Crystal	Symmetry	Method	States at the Fermi level [per eV per atom]
Mg5Al9Sb2Pt12Au3	Pnma	ML-r2SCAN	0.252
Rh₄SnP₃	Pm	ML-r2SCAN	0.345